Values estimated by a neural network for known or invented materials.

## BaY5Au4 [P4/mmm, #123]
ML-DFT (r2SCAN) results
Young's modulus E: 67 GPa